Surrogate-model predictions

1. orthorhombic BaH$_2$(100) deposited on cubic Cu$_3$NbS$_4$(110): ML-estimated r²SCAN+rVV10 work of separation 1.06 J/m²